{"formula": "Ge(111) [Fd3̄m] on PbClF(001) [P4/nmm]", "xc": "ML-r2SCAN+rVV10", "dipole potential step across the interface [eV]": -0.04}
{"formula": "FeCo(110) [Pm3̄m] on CaMnO₃(010) [Pnma]", "xc": "ML-r2SCAN+rVV10", "dipole potential step across the interface [eV]": -1.21}
{"formula": "Pt₆Si₅(001) [P2₁/m] on Cu₂CdSnS₄(103) [I4̄2m]", "xc": "ML-r2SCAN+rVV10", "dipole potential step across the interface [eV]": -0.01}
{"formula": "Li(110) [Im3̄m] on ZnS(110) [F4̄3m]", "xc": "ML-r2SCAN+rVV10", "dipole potential step across the interface [eV]": -1.12}
{"formula": "Pnma PtSi(100) on Cmc21 Rb2Se3(110)", "xc": "ML-r2SCAN+rVV10", "dipole potential step across the interface [eV]": 1.42}
{"formula": "SnTe(111) [Fm3̄m] on MnF₂(110) [P4₂/mnm]", "xc": "ML-r2SCAN+rVV10", "dipole potential step across the interface [eV]": -0.54}
{"formula": "NdZn(100) [Pm3̄m] on LaYO₃(001) [Pnma]", "xc": "ML-r2SCAN+rVV10", "dipole potential step across the interface [eV]": 1.48}
{"formula": "In₄Se₃(010) [Pnnm] on LaYO₃(100) [Pnma]", "xc": "ML-r2SCAN+rVV10", "dipole potential step across the interface [eV]": 1.03}
{"formula": "TaIr₃(111) [Pm3̄m] on KNO₃(112̄0) [R3m]", "xc": "ML-r2SCAN+rVV10", "dipole potential step across the interface [eV]": 1.57}
{"formula": "Fm-3m RbI(100) on R-3m KTbS2(0001), fit 3", "xc": "ML-r2SCAN+rVV10", "dipole potential step across the interface [eV]": 1.74}
{"formula": "GaN(112̄0) [P6₃mc] on InSe(0001) [R3m]", "xc": "ML-r2SCAN+rVV10", "dipole potential step across the interface [eV]": 0.38}
{"formula": "NaHoS₂(101̄4) [R3̄m] on NaHoS₂(0001) [R3̄m]", "xc": "ML-r2SCAN+rVV10", "dipole potential step across the interface [eV]": 1.56}
{"formula": "AgBr(100) [Fm3̄m] on SmSI(0001) [R3̄m]", "xc": "ML-r2SCAN+rVV10", "dipole potential step across the interface [eV]": 0.63}
{"formula": "AuZn(111) [Pm3̄m] on HfO₂(111) [Fm3̄m]", "xc": "ML-r2SCAN+rVV10", "dipole potential step across the interface [eV]": 0.63}
{"formula": "R-3m RbTbSe2(10-11) on F-43m ZnSe(110)", "xc": "ML-r2SCAN+rVV10", "dipole potential step across the interface [eV]": -1.43}
{"formula": "P42/mnm IrO2(100) on R3c ZnSnO3(11-20)", "xc": "ML-r2SCAN+rVV10", "dipole potential step across the interface [eV]": 0.15}
{"formula": "In(101) [I4/mmm] on BaSnO₃(100) [Pm3̄m]", "xc": "ML-r2SCAN+rVV10", "dipole potential step across the interface [eV]": 0.10}
{"formula": "Fm-3m CaO(100) on Cmcm Nb3N5(110)", "xc": "ML-r2SCAN+rVV10", "dipole potential step across the interface [eV]": -2.25}
{"formula": "Al(111) [Fm3̄m] on CdSnAs₂(110) [I4̄2d]", "xc": "ML-r2SCAN+rVV10", "dipole potential step across the interface [eV]": -0.37}
{"formula": "NbSe₂(0001) [P6₃/mmc] on RbLuSe₂(0001) [R3̄m]", "xc": "ML-r2SCAN+rVV10", "dipole potential step across the interface [eV]": 3.97}
{"formula": "SrBi₂O₄(100) [C2/m] on SrO(100) [Fm3̄m]", "xc": "ML-r2SCAN+rVV10", "dipole potential step across the interface [eV]": 0.28}
{"formula": "Ag₃AsS₄(010) [Pmn2₁] on MoTe₂(0001) [P6₃/mmc], lattice match 2", "xc": "ML-r2SCAN+rVV10", "dipole potential step across the interface [eV]": 0.34}
{"formula": "LaRu₂(110) [Fd3̄m] on Cu₂ZnSnS₄(001) [I4̄]", "xc": "ML-r2SCAN+rVV10", "dipole potential step across the interface [eV]": -1.46}
{"formula": "SrBi₂O₄(100) [C2/m] on Ca₂Nb₂O₇(110) [Fd3̄m]", "xc": "ML-r2SCAN+rVV10", "dipole potential step across the interface [eV]": -1.04}
{"formula": "SrMg₂N₂(101̄1) [P3̄m1] on TiPtGe(100) [F4̄3m]", "xc": "ML-r2SCAN+rVV10", "dipole potential step across the interface [eV]": -2.51}
{"formula": "CuNbO₃(021) [C2/m] on LaNbO₄(221̄) [C2/c], lattice match 2", "xc": "ML-r2SCAN+rVV10", "dipole potential step across the interface [eV]": 0.85}
{"formula": "SrCuAs(112̄0) [P6₃/mmc] on MgAl₂Se₄(0001) [R3̄m]", "xc": "ML-r2SCAN+rVV10", "dipole potential step across the interface [eV]": 0.09}
{"formula": "Cr₃C(001) [Pnma] on LaOS(201) [Cmce]", "xc": "ML-r2SCAN+rVV10", "dipole potential step across the interface [eV]": 1.01}
{"formula": "LaZn₅(0001) [P6/mmm] on Y₃TaO₇(010) [C222₁]", "xc": "ML-r2SCAN+rVV10", "dipole potential step across the interface [eV]": 0.87}
{"formula": "NbN(100) [Fm3̄m] on LuNbO₄(221̄) [C2/c], lattice match 2", "xc": "ML-r2SCAN+rVV10", "dipole potential step across the interface [eV]": -0.90}
{"formula": "Cmcm TiSi2(021) on P63/mmc WSe2(0001)", "xc": "ML-r2SCAN+rVV10", "dipole potential step across the interface [eV]": 0.36}
{"formula": "KBr(100) [Fm3̄m] on AlInAs₂(001) [P4̄m2] [zincblende (100)]", "xc": "ML-r2SCAN+rVV10", "dipole potential step across the interface [eV]": -1.13}